# Predictions of a model fitted to DFT for known or invented materials

ML-r2SCAN+U run on Mn₂Fe₃NbAs₆O₂₄ [R3] finished: valence-band hole effective mass = 7.0 m_0
ML-r2SCAN+rVV10 run on BaSrSiS4 [P21/m] finished: valence-band hole effective mass = 0.99 m_0
ML-r2SCAN+U run on Fe₈La₄Ca₃Sr₉O₃₀ [P1] finished: valence-band hole effective mass = 1.72 m_0
ML-DFT-r2SCAN run on LaBa₂RbF₈ [I4̄m2] finished: valence-band hole effective mass = 9.7 m_0